Machine-learning estimates, not calculations

## W (110) [Im3̄m]/GdGaO₃ (100) [Pnma] interface
surrogate r²SCAN+rVV10 results
remark: this method failed a lab check: work of separation
ideal work of separation: 2.3 J/m^2

## PbTiO₃ (100) [P4mm]/Ba₂NF (101̄4) [R3̄m] interface
surrogate r²SCAN+rVV10 results
ideal work of separation: 3.04 J/m^2